According to ML-r2SCAN, SrTiIn4 in Cmcm has a −Re(ε)/Im(ε) at a wavelength of 633 nm of 0.15.